Estimates from a network trained on simulations for materials that may not exist

| Formula | Symmetry | System | Method | Remark | Result |
|---|---|---|---|---|---|
| amorphous Ti68P25Si7 oxynitride with 12% N | - | - | ML-r²SCAN+rVV10 | a learned potential made the glass | elastic modulus 103 GPa |
| Si0.71875Ge0.21875Sn0.0625/Si0.6875Ge0.3125 on Si0.25Ge0.75(001) | - | - | ML-HSE06 with spin–orbit coupling | this method failed a lab check | ΔE$_c$ (Si$_{0.6875}$Ge$_{0.3125}$ relative to Si$_{0.71875}$Ge$_{0.21875}$Sn$_{0.0625}$) -0.1 eV |
| glassy La$_{16.4}$Sc$_{12}$Al$_{11.6}$O$_{60}$ | - | - | an ML model of a learned potential | - | mass per unit volume 4.8 g cm⁻³ |
| glassy K$_{46.9}$Mg$_{14.8}$O$_{38.3}$ | - | - | ML-r²SCAN+rVV10 | a learned potential made the glass | elastic modulus 32 GPa |
| TiZn3 on In2AsP(001) | - | - | ML-r²SCAN with HSE06 band edges | this method failed a lab check | n-type Schottky barrier -0.1 eV |
| SrCa$_2$As$_2$ | Pc | at a temperature of 300 K | ML-r²SCAN+rVV10 | - | lattice thermal conductivity κ$_{pure}$ of isotopically pure material 1.9 W/(m·K) |
| junction between KNb$_{0.75}$Ta$_{0.25}$O$_3$ and SrTi$_{0.5}$Sn$_{0.5}$O$_3$, (001) orientation, at the in-plane lattice constant of K$_{0.5}$Na$_{0.5}$Ta$_{0.25}$Nb$_{0.75}$O$_3$ | - | - | an ML model of a dielectric-dependent hybrid with spin–orbit coupling | this method failed a lab check | ΔE$_c$ (SrSn$_{0.5}$Ti$_{0.5}$O$_3$ relative to KTa$_{0.25}$Nb$_{0.75}$O$_3$) 2.0 eV |
| TiO2 | Pbcn | Cl on O's site | ML-HSE06 | further charges may be stable | (0/+) charge transition level above the VBM 3.8 eV |